{"formula": "MgxZn1−xO (x = 0.375)/CdxZn1−xO (x = 0.125), (0001) orientation, at the in-plane lattice constant of In0.25Ga0.75N", "xc": "ML-HSE06 with spin–orbit coupling", "remark": "this method failed a lab check", "valence-band offset (Mg0.375Zn0.625O minus Cd0.125Zn0.875O) [eV]": -0.36}
{"formula": "Al0.6875Ga0.3125As0.75Sb0.25/Al0.3125Ga0.6875As on GaAs(001)", "xc": "ML-HSE06 with spin–orbit coupling", "remark": "this method failed a lab check", "valence-band offset (Al0.6875Ga0.3125As0.75Sb0.25 minus Al0.3125Ga0.6875As) [eV]": 0.25}
{"formula": "InxGa1−xAs (x = 0.75)/InxAl1−xAs (x = 0.125), (001) orientation, at the in-plane lattice constant of In0.2325Ga0.7675As", "xc": "ML-HSE06 with spin–orbit coupling", "remark": "this method failed a lab check", "valence-band offset (In0.75Ga0.25As minus In0.125Al0.875As) [eV]": 0.62}
{"formula": "In0.4375Al0.5625As0.5625P0.4375/AlxGa1−xAs (x = 0.875), (001) orientation, at the in-plane lattice constant of GaAs", "xc": "ML-HSE06 with spin–orbit coupling", "remark": "this method failed a lab check", "valence-band offset (In0.4375Al0.5625As0.5625P0.4375 minus Al0.875Ga0.125As) [eV]": 0.07}
{"formula": "In0.75Al0.25As0.875Sb0.125/In0.125Ga0.875Sb on GaSb(110)", "xc": "ML-HSE06 with spin–orbit coupling", "remark": "this method failed a lab check", "valence-band offset (In0.75Al0.25As0.875Sb0.125 minus In0.125Ga0.875Sb) [eV]": -0.62}
{"formula": "InxGa1−xAs (x = 0.375)/InxGa1−xAs (x = 0.4375), (001) orientation, at the in-plane lattice constant of In0.25Al0.75As", "xc": "ML-HSE06 with spin–orbit coupling", "remark": "this method failed a lab check", "valence-band offset (In0.375Ga0.625As minus In0.4375Ga0.5625As) [eV]": -0.01}
{"formula": "MgxZn1−xO (x = 0.3125)/InxGa1−xN (x = 0.1875), (0001) orientation, at the in-plane lattice constant of GaN", "xc": "ML-HSE06 with spin–orbit coupling", "remark": "this method failed a lab check", "valence-band offset (Mg0.3125Zn0.6875O minus In0.1875Ga0.8125N) [eV]": -0.39}
{"formula": "GaP0.375Sb0.625/GaAs on GaAs(110)", "xc": "ML-HSE06 with spin–orbit coupling", "remark": "this method failed a lab check", "valence-band offset (GaP0.375Sb0.625 minus GaAs) [eV]": 0.67}
{"formula": "Hg0.6875Zn0.3125S0.5Te0.5/In0.3125Al0.6875As on InP(001)", "xc": "ML-HSE06 with spin–orbit coupling", "remark": "this method failed a lab check", "valence-band offset (Hg0.6875Zn0.3125S0.5Te0.5 minus In0.3125Al0.6875As) [eV]": 0.27}
{"formula": "InxGa1−xP (x = 0.375)/AlxGa1−xP (x = 0.75), (001) orientation, at the in-plane lattice constant of GaAs", "xc": "ML-HSE06 with spin–orbit coupling", "remark": "this method failed a lab check", "valence-band offset (In0.375Ga0.625P minus Al0.75Ga0.25P) [eV]": 0.30}
{"formula": "In0.25Al0.75As0.625P0.375/Si0.28125Ge0.71875 on In0.4375Ga0.5625P(001)", "xc": "ML-HSE06 with spin–orbit coupling", "remark": "this method failed a lab check", "valence-band offset (In0.25Al0.75As0.625P0.375 minus Si0.28125Ge0.71875) [eV]": -0.88}
{"formula": "GaP1−xSbx (x = 0.375)/AlxGa1−xAs (x = 0.6875), (001) orientation, at the in-plane lattice constant of GaAs", "xc": "ML-HSE06 with spin–orbit coupling", "remark": "this method failed a lab check", "valence-band offset (GaP0.625Sb0.375 minus Al0.6875Ga0.3125As) [eV]": 0.68}